Predictions of a model fitted to DFT (not simulated directly):

C16H14S4 in P2_1/c was studied in ML-r2SCAN+rVV10, where its electron effective mass m* equals 3.8 m_e.